Task: estimate the ML-DFT-r2SCAN result for Rb2Ge4O9 (space group C2/m, no. 12).
Answer: E_f -1.9 eV atom⁻¹

Task: estimate the ML-r²SCAN+rVV10 with HSE06 band edges result for the Fe (110)/YF3 (111) (β-YF3 type) interface.
Answer: n-type barrier height 3.8 eV

Q: What does ML-r²SCAN+rVV10 give for a neutral Cl vacancy in Ag2Cd3Cl8 (space group R-3m) (Cl-rich)?
A: The defect formation enthalpy ΔHf is 3.2 eV.

Task: estimate the ML-r²SCAN+rVV10 result for the Li (110)/CeO2 (111) (fluorite type) interface (remark: this method failed a lab check).
Answer: work of separation 1.9 J/m2

Q: What does ML-r²SCAN+rVV10 give for the TcTe2 homobilayer (remark: this method failed a lab check)?
A: The work of separation is 0.33 J/m2.

Task: estimate the ML-DFT-r2SCAN result for a dilute Cu solute in Mn (space group P4_132, no. 213).
Answer: impurity solution energy relative to its pure element 0.0 eV

Task: estimate the ML-r²SCAN with HSE06 band edges result for InAlP2 (001) contacted by PtCoO2 (remark: this method failed a lab check).
Answer: n-type barrier height 1.2 eV

Task: estimate the ML-r²SCAN with HSE06 band edges result for O-terminated diamond (111) contacted by Pb (remark: this method failed a lab check).
Answer: n-type barrier height 4.2 eV

Q: What does ML-DFT-r2SCAN give for Cs4CaBi (space group P-3c1, no. 165)?
A: The estimated VBM–CBM gap is 0.0 eV.

Q: What does ML-DFT-r2SCAN give for Zn in Mo at 550 K?
A: The free energy change per solute atom on segregation from the bulk to grain boundaries is -0.6 eV.

Task: estimate the ML-DFT-r2SCAN result for the (10-10) surface of MgIrB (space group P6222).
Answer: E_vac − EF 4.0 eV

Task: estimate the ML-r²SCAN+rVV10 result for Be8Ge7SiAs4P12 (space group P1, no. 1).
Answer: E_f -0.3 eV atom⁻¹